| compound | space group | case | method | remark | result |
|---|---|---|---|---|---|
| Sr2MgTeO6 | No. 12 | neutral oxygen vacancy, μ_O at the O-rich limit | ML-HSE | - | formation energy 3.69 eV |
| In(101)/Ga2O3(010) (β-gallia structure) stack | - | - | ML-r2SCAN+rVV10 with HSE06 band edges | - | electron barrier 0.99 eV |
| In2O3 | No. 10 | (001) surface | ML-r²SCAN | - | surface energy 1.05 J/m² |
| SnF4(001) [I4/mmm]/CaNb2O6(010) [Pbcn] interface | - | - | ML-r2SCAN+rVV10 with HSE06 band edges | - | valence offset (film less substrate) -2.96 eV |
| MgCuGeCO10 | P-1 | - | ML-r2SCAN+U+rVV10 | - | hole mass 12.9 m_e |
| C8H24Cl2N2O | No. 160 | - | ML-r2SCAN+rVV10 | - | formation energy -0.34 eV per atom |
| BiGa2O2 | I4/mmm | (001) surface | ML-r2SCAN+rVV10 | - | work function 5.11 eV |
| Zn5Se2S3 | P2/c | neutral S vacancy, S-rich | ML-r2SCAN+rVV10 | - | formation energy 3.72 eV |
| Mg2ZnP2 | No. 156 | - | ML-r²SCAN | - | predicted band gap 1.35 eV |
| interface of InGaSb (In content 50%) with In0.625Al0.375As0.8125Sb0.1875, coherently strained to (001)-oriented ZnTe | - | - | ML-HSE06 with spin–orbit coupling | this method failed a lab check | hole barrier from the first layer into the second 0.77 eV |
| amorphous Se0.56Ge0.29As0.15 | - | - | ML-r2SCAN with HSE06's shift | a learned potential made the glass; this method failed a lab check | predicted Tauc gap 1.39 eV |
| BaAlBO4 | Cm | (010) surface | ML-r²SCAN | - | surface energy 0.99 J/m² |
| Cs4KCa2BiO6 | No. 4 | temperature: 300 | ML-r²SCAN | - | mean lattice thermal conductivity with one isotope of each element at 300 K by the Boltzmann equation in r2SCAN 0.64 W/(m K) |
| GeBr2 | No. 194 | - | ML-r2SCAN+D4 | - | formation energy -0.50 eV per atom |
| Ti0.6Lu0.4O1.1N0.47/GaAs | - | - | ML-r2SCAN with hybrid band edges | a learned potential made the glass; this method failed a lab check | electron barrier 0.70 eV |
| Cs4TlBi3 | No. 25 | - | ML-HSE | - | predicted band gap 0.12 eV |
| Fm-3m CaTe(100) on P-4m2 HgCdTe2(100) [zincblende (110)] | - | - | ML-r2SCAN+rVV10 with HSE06 band edges | - | valence offset (film less substrate) -0.21 eV |
| monolayer BiOCl on VSe2 | - | - | ML-r2SCAN+rVV10 with HSE06 band edges | this method failed a lab check | electron barrier 0.55 eV |
| ordered Cs0.5K0.25Rb0.25I | No. 217 | - | ML-r2SCAN+rVV10 | - | mean electron effective mass 0.37 electron masses |
| Mg3Hf2O7 | No. 68 | (010) surface, from the bulk band edges | ML-HSE | - | ionization potential 7.39 eV |
| TiTl/HfO2, with 4.5 O/nm² at the interface | - | - | ML-r²SCAN | a learned potential made the glass | unrelaxed work of separation 3.13 J/m² |
| Cu | Fm-3m | dilute Al solute | ML-r²SCAN | - | heat of solution from its element -0.76 eV |
| amorphous Ge41S31Te17Se11 | - | - | ML-r²SCAN | a learned potential made the glass | static dielectric constant 14.2 |
| UMnTi(PO4)3 | No. 146 | - | ML-r2SCAN+U | - | hole mass 27.8 m_e |
| amorphous S0.33Se0.28Ga0.21Ge0.18 | - | - | ML-r2SCAN+D3 | a learned potential made the glass | predicted gap without tail states 1.99 eV |
| Mn2BeGeS4 | No. 82 | evaluated at temperature T = 300 K | ML-r²SCAN | - | isotopically pure lattice thermal conductivity 4.9 W/(m K) |
| PdPt2In4 | R-3m | - | ML-r2SCAN, quasi-harmonic to first order | - | mean linear thermal expansion at 300 K by r2SCAN 12.2 10⁻⁶/K |
| V2ZnC MAX phase | - | zinc vacancy diffusion, path: the easiest | ML-r2SCAN on a learned potential's paths | - | migration barrier 0.50 eV |
| amorphous Co64P34W2 | - | - | ML-r²SCAN | a learned potential made the glass | formation energy -0.25 eV/atom |
| TaNi2(112) [I4/mmm] deposited on SnO2(100) [P42/mnm], lattice match 2 | - | - | ML-r2SCAN+rVV10 | this method failed a lab check | work of separation 3.13 J/m² |
| Ru(0001)/KMgF3(110) (cubic perovskite type) stack | - | - | ML-r2SCAN+rVV10 with HSE06 band edges | - | electron barrier 3.57 eV |
| 1L-Bi2Te3 contacted by Pd(111) | - | - | ML-r2SCAN+rVV10 | - | unrelaxed work of separation 1.86 J/m² |